| formula | space group | functional | shear modulus [GPa] |
|---|---|---|---|
| CsSr4YAs4 | P6_3/mmc, no. 194 | ML-r2SCAN | 17.1 |